Machine-learning estimates, not calculations

* monoclinic HfO2 (space group P21/c), N on O's site next to interstitial Co: ML-predicted HSE06 (remark: shallow levels aren't counted) trap level E_t − E_v (7+/6+) 0.44 eV
* Si-I, (Mn_i–Na_i) defect complex: ML-predicted HSE06 (remark: shallow levels aren't counted) trap level E_t − E_v (+/0) 1.06 eV
* 4H-SiC (space group No. 186), (Cl_C–S_C) defect complex: ML-estimated HSE06 (remark: shallow levels aren't counted) trap level E_t − E_v (4+/3+) 1.08 eV
* alpha-Al2O3 (space group No. 167), complex of a Sn dopant on an Al site and interstitial vanadium: ML-predicted HSE06 (remark: shallow levels aren't counted) trap level E_t − E_v (4+/3+) 1.77 eV
* wurtzite GaN (space group P63mc), Zr on Ga's site next to interstitial Li: ML-estimated HSE06 binding energy of the complex (energy released on pairing) for Fermi energy at the valence band edge -0.37 eV